ML estimates for known or invented materials:

ML-DFT-HSE06 predicts that a substitutional potassium impurity at the barium site in orthorhombic BaGa4O7 in Pnma (remark: further charges may be stable) has a (0/−) thermodynamic transition level above the valence band edge of 0.73 eV.